Estimated by a model fitted to DFT

Task: estimate the estimated HSE06 result for a Co atom at an interstitial site beside substitutional Al on the Zr sublattice in monoclinic ZrO2.
Answer: pair binding energy (Al_Zr(-1) + Co_i(+2) → Al_Zr–Co_i(+1)) 1.25 eV

Q: What does ML-HSE06 give for Fe replacing a Mg atom next to In substituting for Mg in rock-salt MgO (remark: shallow levels aren't counted)?
A: The 0/-1 level, VBM-referenced is 6.18 eV.

Task: estimate the ML-HSE06 result for the Cl_i-H_i pair in diamond cubic Si.
Answer: binding energy (positive if they attract) (between neutral defects) 2.15 eV

Task: estimate the ML-HSE06 result for In on Ga's site next to Ni on Ga's site in wurtzite GaN.
Answer: binding energy of the +1 complex 0.02 eV

Task: estimate the surrogate HSE06 result for the 0 state of Co_i in GaP in F-43m (zinc-blende).
Answer: kinetic barrier to long-range diffusion 0.43 eV

Task: estimate the ML-HSE06 result for Mg on Si's site next to Pd on C's site in 4H-SiC (remark: shallow levels aren't counted).
Answer: ε(+3/+2) above the valence band maximum 0.11 eV

Task: estimate the estimated HSE06 result for the As_Al-Cu_i pair in corundum (Al2O3) (remark: shallow levels aren't counted).
Answer: E(+3/+2) − E_VBM 3.17 eV

Task: estimate the ML-estimated HSE06 result for the B_Al-Sc_La pair in rhombohedral LaAlO3 (remark: shallow levels aren't counted).
Answer: ε(+2/+1) − E_V 0.35 eV

Task: estimate the ML-predicted HSE06 result for the Cd_Hf-Fe_Hf complex in HfZrO4 in Pc (an ordered alloy).
Answer: binding energy (positive if they attract) (Cd_Hf(-1) + Fe_Hf(-1) → Cd_Hf–Fe_Hf(-2)) 0.3 eV

Q: What does ML-predicted r2SCAN give for interstitial H in the +1 charge state in α-quartz SiO2?
A: The hopping barrier for long-range diffusion is 0.54 eV.

Task: estimate the ML-HSE06 result for the As_N-Mn_Al pair in wurtzite AlN in P63mc.
Answer: binding energy (positive if they attract) (between neutral defects) 1.03 eV

Q: What does estimated r2SCAN give for the +4 state of Ge on interstitial sites in CaF2 (fluorite-type)?
A: The kinetic barrier to long-range diffusion is 2.44 eV.

Task: estimate the ML-r2SCAN result for W on interstitial sites in the 0 charge state in Si2N2O in Cmc21 (orthorhombic).
Answer: hopping barrier for long-range diffusion 1.05 eV

Task: estimate the ML-predicted HSE06 result for the Ga_In-P_In complex in zinc-blende InP (remark: shallow levels aren't counted).
Answer: transition level above valence band (+1/0) 1.04 eV

Task: estimate the ML-HSE06 result for C occupying one O site as a nearest neighbour of substitutional S on the O site in HfO2 in Pca21 (remark: shallow levels aren't counted).
Answer: charge transition level (+6/+4) below the conduction band minimum 3.52 eV

Task: estimate the surrogate HSE06 result for the V_O-Mn_i pair in bixbyite In2O3 in Ia-3.
Answer: binding energy of the +3 complex -0.23 eV

Q: What does estimated HSE06 give for Se in place of one N atom paired with a Li_i interstitial in BN in F-43m (remark: shallow levels aren't counted)?
A: The (+2/0) level measured from the valence band maximum is 4.09 eV.

Q: What does estimated HSE06 give for a complex of aluminum in place of one zinc atom and niobium in place of one zinc atom in sphalerite ZnTe?
A: The E_B (neutral) is 0.84 eV.

Task: estimate the ML-predicted HSE06 result for Y on Ge's site next to Zn on Ge's site in quartz-type GeO2.
Answer: binding energy (positive if they attract) (Y_Ge(+1) + Zn_Ge(0) → Y_Ge–Zn_Ge(+1)) 2.08 eV

Q: What does ML-predicted HSE06 give for one Si atom in place of a host As atom and the Y_Ga substitutional defect on neighbouring sites in zinc-blende GaAs in F-43m?
A: The charge-neutral pair binding energy is 0.13 eV.

Q: What does surrogate HSE06 give for the Si_N-Sr_Si complex in β-Si3N4?
A: The neutral-state association energy is 5.07 eV.

Task: estimate the surrogate HSE06 result for F on O's site next to interstitial Li in alpha-SnO.
Answer: charge-conserving binding energy for F_O(+1) + Li_i(+1) → F_O–Li_i(+2) -0.18 eV

Task: estimate the estimated HSE06 result for Ca on Sc's site next to S on O's site in cubic Sc2O3 in Ia-3 (remark: shallow levels aren't counted).
Answer: transition level for +5/+3 relative to the VBM 0.45 eV

Q: What does estimated HSE06 give for a complex of a Sn_W substitution and an extra, interstitial Co atom in bulk 2H-WS2 (remark: shallow levels aren't counted)?
A: The transition level above valence band (0/-1) is 0.06 eV.